Learned estimates of DFT results (not simulated directly):

Calculations on C4I7Al3FAg2O12S3 [P-1] with ML-r²SCAN+rVV10 yield a bulk elastic modulus of 19 GPa.